Machine-learning estimates for possibly hypothetical materials (not simulated directly)

crystal  space group  functional  electronic part of the relative permittivity (ε_el)
Sr3Mg6SiO15  Fm-3m  ML-r2SCAN and HSE06  2.9
CsSbTe2  P21/c  ML-HSE06 hybrid DFT  7.9